Source of all values: a machine-learned model estimating the named method's output, not calculations or measurements. Some random noise has been added.

We consider an interstitial Li atom at the interface of ZrGe (FeB type) on SiGe(001) (remark: an idealized interface), for which the surrogate r2SCAN segregation energy (energy change on moving the dopant from inside the semiconductor to its most stable interface site) is about -0.8 eV.
Using surrogate r2SCAN, we find that the segregation energy (final minus initial energy as the dopant leaves the semiconductor interior for the best interface site) for substitutional N on the Si site at the boundary between SiGe(110) and a film of V3Ge (remark: an idealized interface) is -3.2 eV.
Surrogate r2SCAN predicts the interfacial dopant segregation energy for interstitial Ni at the buried interface of Zr5Ge3 (Mn5Si3 type)-covered Si(110) (remark: an idealized interface) to be -2.4 eV.
For one W atom in an interstitial position where LaGe meets SiGe(001) (remark: an idealized interface), surrogate r2SCAN gives the segregation energy (energy change on moving the dopant from inside the semiconductor to its most stable interface site) as -1.81 eV.
Question: For the Sc interstitial at the interface of TaGe2 on Si(110) (remark: an idealized interface), what is the dopant segregation energy (positive if the dopant prefers the semiconductor interior to every interface site) in surrogate r2SCAN? Answer: -2.96 eV.
